Predictions of a model fitted to DFT (not simulated directly):

| Compound | Space group | System | Theory | Remark | Result |
|---|---|---|---|---|---|
| Y3NS3 | Pnma | - | ML-HSE06 | - | estimated energy band gap 2.32 eV |
| TlScZr3Ti4O16 | P1, #1 | - | ML-r²SCAN | - | modulus of elasticity in shear 35.1 GPa |
| In0.125Ga0.875Sb/Ge0.90625Sn0.09375, coherently strained to (001)-oriented GaAs | - | - | ML-HSE06+SOC | this method failed a lab check | ΔE_v (In0.125Ga0.875Sb relative to Ge0.90625Sn0.09375) 0.38 eV |
| Pt (001) in contact with rock salt-type TaN (110) | - | - | ML-r2SCAN+rVV10 | this method failed a lab check | work of separation 4.87 J/m2 |
| Ca4Sb6O19 | I23 | Au on Sb's site | ML-HSE06 | further charges may be stable | (0/-) defect level above the top of the valence band 1.49 eV |
| LaScIn2TeWO12 | P-1, #2 | - | ML-r²SCAN | - | E_f -2.38 eV per atom |
| Ta2V3Re | P63/mmc, #194 | - | ML-r²SCAN | - | estimated energy band gap 0.00 eV |
| Mg3Ga3CuSnS4 | Cmc21, #36 | - | ML-r²SCAN | - | effective mass (holes) 0.54 mₑ |